{"formula": "AlMnY3S7", "sg": "C2/m", "xc": "ML-r2SCAN meta-GGA", "mean electron effective mass [electron masses]": 1.66}
{"formula": "SiO2/crystalline Al3Ta interface", "xc": "ML-r2SCAN meta-GGA", "remark": "a learned potential made the glass", "unrelaxed work of separation [J/m²]": 1.01}
{"formula": "Bi4Mg2Cu2Sr", "sg": "P2/m", "xc": "ML-r2SCAN meta-GGA", "formation energy [eV per atom]": -0.29}
{"formula": "Ti2Sc", "sg": "P63/mmc", "xc": "ML-r2SCAN meta-GGA", "plasma frequency [eV]": 2.15}